Estimates from a network trained on simulations:

| compound | functional | remark | ρ [g cm⁻³] |
|---|---|---|---|
| a-B₀.₄₃La₀.₃₇Nb₀.₂O₁.₇ | ML-r2SCAN+rVV10 | a learned potential made the glass | 4.72 |
| a-Si₀.₅₂B₀.₄₈OxNy (N/(N+O) = 0.35) | ML-r2SCAN+rVV10 | a learned potential made the glass | 2.22 |